| crystal | space group | method | remark | result |
|---|---|---|---|---|
| MgTiO3(0001)–Ag(001) interface | - | ML-r2SCAN+rVV10 with HSE06 band edges | - | Schottky barrier to the conduction band 2.10 eV |
| orthorhombic GaSbS | No. 62 | ML-r2SCAN+rVV10 | - | compression modulus 29.1 GPa |
| Au(110)–single-layer arsenene interface | - | ML-r2SCAN+rVV10 with HSE06 band edges | this method failed a lab check | Schottky barrier to the conduction band 0.65 eV |
| crystalline Ru3Mg/a-Al2O3, with 7 O/nm² at the interface | - | ML-DFT-r2SCAN | a learned potential made the glass; this method failed a lab check | WF_eff 4.62 eV |